Machine-learning estimates, not calculations

{"formula": "baddeleyite-type HfO2", "case": "Ta on Hf's site next to interstitial Be", "xc": "ML-HSE06", "energy released by the reaction Ta_Hf(0) + Be_i(0) → Ta_Hf–Be_i(0) [eV]": 0.41}